Rough figures, taken from calculations and perturbed at random.

According to approximate HSE06, the binding energy for E_F at midgap (> 0 is attractive) for O on N's site next to S on N's site in wurtzite GaN (P63mc) equals about -0.87 eV.
Evaluating the binding energy for B_Si[-] + Na_i[+] ⇌ (B_Si-Na_i)[0] (> 0 is attractive) for B on Si's site next to interstitial Na in diamond cubic Si (Fd-3m) with approximate r²SCAN gives about 0.25 eV.
The approximate r²SCAN functional places the binding energy for S_Si[+] + Se_Si[0] ⇌ (S_Si-Se_Si)[+] (> 0 is attractive) for S on Si's site next to Se on Si's site in diamond cubic Si (Fd-3m) at 1.59 eV.
The table lists the approximate HSE06 binding energy for V_Al[3-] + H_i[+] ⇌ (V_Al-H_i)[2-] (> 0 is attractive) for the (V_Al–H_i) defect complex in wurtzite AlN (remark: v_Al can rearrange into a lower defect) as about 4.27 eV.
The binding energy for Fe_Ga[+] + Li_i[+] ⇌ (Fe_Ga-Li_i)[2+] (> 0 is attractive) for the (Fe_Ga–Li_i) defect complex in β-Ga2O3, according to approximate r²SCAN, is -0.4 eV.
The entry for the (Ge_Y–V_O) defect complex in cubic Y2O3 records the approximate HSE06 binding energy for Fermi level at the host's own trapped hole's level (> 0 is attractive) as about 0.4 eV.
